Machine-learning estimates for real and hypothetical materials.

Q: What does ML-HSE06 with spin–orbit coupling give for Zn0.1875Mg0.8125Se0.375Te0.625/GaSb, coherently strained to (001)-oriented InSb (remark: this method failed a lab check)?
A: The band offset CBM(GaSb) − CBM(Zn0.1875Mg0.8125Se0.375Te0.625) is -0.78 eV.

Task: estimate the ML-HSE06 with spin–orbit coupling result for GaSb0.5625As0.4375/Ga0.8125Al0.1875As, coherently strained to (001)-oriented InP (remark: this method failed a lab check).
Answer: band offset CBM(Al0.1875Ga0.8125As) − CBM(GaAs0.4375Sb0.5625) -0.14 eV

Q: What does ML-HSE06 with spin–orbit coupling give for CdTe/Zn0.875Mg0.125Se0.25Te0.75 on MgS0.0625Se0.9375(001) (remark: this method failed a lab check)?
A: The band offset CBM(Zn0.875Mg0.125Se0.25Te0.75) − CBM(CdTe) is 0.48 eV.

Q: What does ML-HSE06 with spin–orbit coupling give for Al0.625Ga0.375As0.875P0.125/GaAs0.25P0.75 on ZnSe(001) (remark: this method failed a lab check)?
A: The band offset CBM(GaAs0.25P0.75) − CBM(Al0.625Ga0.375As0.875P0.125) is -0.07 eV.

Q: What does ML-HSE06 with spin–orbit coupling give for In0.125Ga0.875As0.6875Sb0.3125/Ge, coherently strained to (001)-oriented InP (remark: this method failed a lab check)?
A: The band offset CBM(Ge) − CBM(In0.125Ga0.875As0.6875Sb0.3125) is -0.09 eV.

Task: estimate the ML-HSE06 with spin–orbit coupling result for In0.375Al0.125Ga0.5As/ZnTe on InP(110) (remark: this method failed a lab check).
Answer: band offset CBM(ZnTe) − CBM(In0.375Al0.125Ga0.5As) 1.21 eV

Q: What does ML-HSE06 with spin–orbit coupling give for InSb/Ga0.5Al0.5Sb, coherently strained to (001)-oriented In0.25Al0.75Sb (remark: this method failed a lab check)?
A: The band offset CBM(Al0.5Ga0.5Sb) − CBM(InSb) is 0.47 eV.

Q: What does ML-HSE06 with spin–orbit coupling give for In0.6875Ga0.3125P/In0.1875Al0.8125As on GaAs(001) (remark: this method failed a lab check)?
A: The band offset CBM(In0.1875Al0.8125As) − CBM(In0.6875Ga0.3125P) is 0.21 eV.